Estimated by a model fitted to DFT

crystal  case  theory  pairing energy (> 0 is attractive) for (Li_{Hf}-Ti_{Hf})[-4] formed from Li_{Hf}[-3] + Ti_{Hf}[-1] [eV]
baddeleyite-type hafnium dioxide  Li replacing Hf complexed with Ti replacing Hf  ML-HSE  -0.47